Estimated by a model fitted to DFT

formula  symmetry  case  method  remark  result
InP  F-43m  N migration by the interstitial mechanism, zinc-blende, charge -1  ML-predicted r2SCAN  -  energy barrier for diffusion (excluding formation) 1.52 eV
wurtzite BeO  -  Ru_int(+2)  ML-estimated r2SCAN  -  diffusion barrier 2.11 eV
alpha-SnO  P4/nmm  interstitial H next to interstitial vanadium (V, which isn't a vacancy)  estimated hybrid DFT (HSE06)  -  pairing energy (isolated defects minus complex) for (H<sub>i</sub>-vanadium<sub>i</sub>)<sup>2+</sup> formed from H<sub>i</sub><sup>+</sup> + vanadium<sub>i</sub><sup>+</sup> 0.24 eV
hexagonal GaN  -  interstitial Cu next to interstitial Li  ML-HSE06  shallow levels aren't counted  transition level above valence band (+2/0) 2.58 eV
monoclinic HfO2  -  Sc substituting for Hf as a nearest neighbour of Li occupying one Hf site  ML-predicted HSE06  -  defect-pair binding energy for Li_Hf(+1) + Sc_Hf(-1) → Li_Hf–Sc_Hf(0) 0.74 eV
beta-Ga2O3  C2/m  complex of Mo substituting for Ga and substitutional S on the O sublattice  estimated HSE06  shallow levels aren't counted  +1/0 ionization level above the VBM 3.06 eV
zinc-blende GaAs  F-43m  nearest-neighbor pair of yttrium substituting for gallium and a C_As substitution  estimated HSE06  -  binding energy for all-neutral constituents 0.31 eV
silicon  -  interstitial Zr atom, q = +1  ML-predicted r2SCAN  -  migration barrier 2.36 eV
m-ZrO2  -  nearest-neighbour pair of Na substituting for Zr and Hf on the Zr sublattice  ML-estimated HSE06  shallow levels aren't counted  +1/-1 level below the conduction band minimum 4.5 eV
rhombohedral LaAlO3  -  nearest-neighbor pair of Si replacing a La atom and substitutional Mg on the La sublattice  surrogate HSE06  -  pair binding energy at total charge +3 0.53 eV
SiC  P63mc  vanadium migration by the vacancy mechanism, 4H, on C's site, paired with a vacancy of C, charge +2  ML-r²SCAN  -  migration barrier 5.07 eV
ZrN  Fm-3m  vacancy-mediated ruthenium diffusion, rock-salt, on N's site, paired with a vacancy of N  ML-r2SCAN  -  migration enthalpy 3.98 eV